These calculated values have been blurred a little, so none is exact.

Approximate r²SCAN with HSE06 band edges predicts the electron barrier for AlGaSb₂(001) with a Sc₅Pb₃ overlayer (remark: this method failed its lab check) to be about 0.1 eV.
For the shift of the electron barrier of B in a void on the film side of the a-Ti₀.₅₀(Si,Ge)0.50/Si₀.₅Ge₀.₅ interface (sample 16, site 2, coordinated by 3 Ti, 2 Ge and 4 Si), approximate r²SCAN (VASP, relaxed) yields -0.1 eV.
Approximate r²SCAN+rVV10 with HSE06 band edges electron barrier from the lower sheet into the upper for an indium monoselenide/MoSeTe van der Waals heterostructure: -0.21 eV.
The transition level above valence band (-1/-2) obtained with approximate HSE for Hf on Al's site next to N on O's site in α-Al2O3 (R-3c) is about 8.00 eV.
What does approximate HSE give for the binding energy (positive if they attract) (between neutral defects) of the silicon–silicon complex (Si_Ga–Si_Ga) in CuAu-type In₀.₅Ga₀.₅As (alloy with ordered site occupancy) (remark: Si_Ga–Si_Ga(+2) can rearrange into a lower defect)? about -0.12 eV.
With the approximate HSE functional, the binding energy (positive if they attract) (between neutral defects) for the boron–arsenic complex (B_Si–As_Si) in zinc-blende Si₀.₅Ge₀.₅ (alloy with ordered site occupancy) (remark: As_Si–B_Si(0) can rearrange into a lower defect; B_Si(-1) can rearrange into a lower defect) works out to about 1.61 eV.
This section concerns In0.5Al0.5As/GaAs0.4375Sb0.5625 on InP(110), whose hole barrier from the first layer into the second in approximate HSE06+SOC is -0.87 eV.
The approximate HSE06+SOC number for the hole barrier from the first layer into the second of the In₀.₆₂₅Al₀.₃₇₅As₀.₅Sb₀.₅/Ga₀.₈₁₂₅Al₀.₁₈₇₅Sb heterojunction, pseudomorphic on Al₀.₁₈₇₅Ga₀.₈₁₂₅Sb(001) is -0.26 eV.
Approximate r²SCAN free energy of segregation to grain boundaries for Si in Ni at 750 K: -0.36 eV.
